Pnma SrH2(001) on Fddd Ag2SeO4(011) by ML-r²SCAN+rVV10 with HSE06 band edges => E_v(SrH2) - E_v(Ag2SeO4) 0.49 eV
Mo(110)/Y2Si2O7(110) stack by ML-r²SCAN+rVV10 (remark: this method failed a lab check) => work of separation 1.32 J m-2
amorphous Sb38As8Se54 by ML-DFT-r2SCAN (remark: a learned potential made the glass) => low-frequency dielectric constant 26.4
Ge1 O4 Pu1 (space group I41/amd) by ML-r²SCAN+U => hole effective mass 6.3 m0
amorphous Ni96H4 at 2.406 g/cm³ by ML-r²SCAN+rVV10 (remark: a learned potential made the glass) => E-modulus 163 GPa
Gd2 Te5 (space group Cc) by ML-r²SCAN+rVV10 => electron effective mass m* 0.29 m0
Ge3N4 (germanium nitride) (space group P-43m) by ML-r²SCAN+rVV10, averaged at 300 K => mean hole effective mass m_h* 1.40 m0
P6/mmm TaB2(10-11) on R-3m RbHoO2(0001) by ML-r²SCAN+rVV10 (remark: this method failed a lab check) => work of separation 0.42 J m-2